Rough figures, taken from calculations and perturbed at random

Formula	Space group	Case	Method	Remark	Result
m-zirconium oxide	-	zirconium vacancy paired with an oxygen vacancy	approximate hybrid DFT (HSE06)	-	transition level above valence band (-2/-3) 4.6 eV
cadmium telluride	-	migration of the argon interstitial, q = 0	approximate DFT (r2SCAN)	-	migration barrier (in all three dimensions) 0.63 eV
alpha-quartz SiO2	P3221	Sn on Si's site next to interstitial O	approximate hybrid DFT (HSE06)	the host may rearrange around Sn_Si–O_i(-1)	binding energy (positive if they attract) (Sn_Si(0) + O_i(-1) → Sn_Si–O_i(-1)) 0.74 eV
C	Fd-3m	Bi migration by the vacancy mechanism, diamond-cubic, on C's site, paired with a vacancy of C, charge -1	approximate DFT (r2SCAN)	r2SCAN's barrier changed by -0.99 eV from the smaller supercell to the larger, so it may not be converged in the cell's size	migration barrier (in all three dimensions) 10.31 eV
beta-silicon nitride	-	magnesium-on-silicon substitution paired with an aluminum-on-silicon substitution	approximate hybrid DFT (HSE06)	-	binding energy (positive if they attract) (Al_Si(-1) + Mg_Si(-1) → Al_Si–Mg_Si(-2)) -0.44 eV
zinc-blende GaP	F-43m	Te on P's site next to a vacancy of Ga	approximate hybrid DFT (HSE06)	-	transition level above valence band (+1/0) -0.17 eV
tetragonal germanium oxide	P42/mnm, no. 136	migration of the manganese interstitial, rutile, q = +3, unpaired electrons: 4	approximate hybrid DFT (HSE06)	-	migration barrier (along [0 0 1]) 0.82 eV
monoclinic ordered Hf0.5Zr0.5O2	Pc, no. 7	tantalum-on-hafnium substitution paired with a fluorine-on-oxygen substitution, an ordered alloy	approximate hybrid DFT (HSE06)	-	binding energy (positive if they attract) (Fermi level at the host's own trapped hole's level) -0.3 eV
Co	P63/mmc	Zn migration by the vacancy mechanism, hcp, on Co's site, paired with a vacancy of Co	approximate DFT (r2SCAN)	-	migration barrier (within the (0 0 1) plane) 0.23 eV
gallium(III) nitride	-	lithium in an interstitial position paired with a phosphorus-on-nitrogen substitution	approximate hybrid DFT (HSE06)	-	binding energy (positive if they attract) (P_N(0) + Li_i(+1) → P_N–Li_i(+1)) -0.04 eV
β-gallia	C2/m, no. 12	zinc-on-gallium substitution paired with a beryllium-on-gallium substitution	approximate hybrid DFT (HSE06)	-	transition level above valence band (-1/-2) 1.82 eV
gallium(III) arsenide	-	gallium vacancy paired with a nitrogen-on-arsenic substitution	approximate hybrid DFT (HSE06)	v_Ga can rearrange into a lower defect	binding energy (positive if they attract) (N_As(0) + v_Ga(-2) → N_As–v_Ga(-2)) 0.59 eV
monoclinic IGZO	P2/m, no. 10	zinc vacancy paired with a hafnium-on-indium substitution, an ordered alloy	approximate hybrid DFT (HSE06)	the host may rearrange around Hf_In–v_Zn(+1); the host may rearrange around v_Zn(0)	binding energy (positive if they attract) (Hf_In(+1) + v_Zn(0) → Hf_In–v_Zn(+1)) 0.03 eV
CuAu-I ordered In0.5Ga0.5As	-	tellurium-on-arsenic substitution paired with a silicon-on-indium substitution, an ordered alloy	approximate hybrid DFT (HSE06)	-	binding energy (positive if they attract) (Si_In(+1) + Te_As(+1) → Si_In–Te_As(+2)) -0.3 eV
W	Im-3m	B migration by the interstitial mechanism, bcc	approximate DFT (r2SCAN)	-	migration barrier (in all three dimensions) 1.62 eV
cuprite dicopper oxide	-	magnesium-on-copper substitution paired with a chlorine-on-oxygen substitution	approximate hybrid DFT (HSE06)	Cl_O–Mg_Cu can rearrange into a lower defect	binding energy (positive if they attract) (Cl_O(0) + Mg_Cu(+1) → Cl_O–Mg_Cu(+1)) 0.69 eV
alpha-aluminium oxide	-	hydrogen in an interstitial position paired with a nitrogen-on-oxygen substitution	approximate hybrid DFT (HSE06)	-	binding energy (positive if they attract) (Fermi level at mid-gap) 2 eV
silicon	-	iron in an interstitial position paired with substitutional gallium	approximate hybrid DFT (HSE06)	-	binding energy (positive if they attract) (between neutral defects) 1.15 eV
c-boron nitride	-	hydrogen in an interstitial position paired with a boron vacancy	approximate hybrid DFT (HSE06)	-	binding energy (positive if they attract) (v_B(-2) + H_i(+1) → v_B–H_i(-1)) 6.48 eV
cubic scandium(III) oxide	-	magnesium-on-scandium substitution paired with an aluminum-on-scandium substitution	approximate hybrid DFT (HSE06)	the host may rearrange around Al_Sc–Mg_Sc(+2); the host may rearrange around Mg_Sc(+1)	binding energy (positive if they attract) (Al_Sc(+1) + Mg_Sc(+1) → Al_Sc–Mg_Sc(+2)) 0.28 eV
orthorhombic hafnium dioxide	Pca21, no. 29	titanium-on-hafnium substitution paired with an aluminum-on-hafnium substitution	approximate hybrid DFT (HSE06)	Al_Hf–Ti_Hf(-8) may not be converged; some electrons of Al_Hf–Ti_Hf(-8) may be the host's own	binding energy (positive if they attract) (Al_Hf(-1) + Ti_Hf(-2) + 5 e⁻ → Al_Hf–Ti_Hf(-8)) 0.3 eV
tetragonal hafnium orthosilicate	I41/amd, no. 141	titanium-on-hafnium substitution paired with a lanthanum-on-hafnium substitution	approximate hybrid DFT (HSE06)	-	binding energy (positive if they attract) (La_Hf(+1) + Ti_Hf(+1) → La_Hf–Ti_Hf(+2)) 0.18 eV
zinc(II) oxide	-	silicon-on-zinc substitution paired with a silver-on-zinc substitution	approximate hybrid DFT (HSE06)	-	transition level above valence band (+2/+1) 0.26 eV
anatase titania	I41/amd, no. 141	yttrium-on-titanium substitution paired with an aluminum-on-titanium substitution	approximate hybrid DFT (HSE06)	-	binding energy (positive if they attract) (between neutral defects) 0.99 eV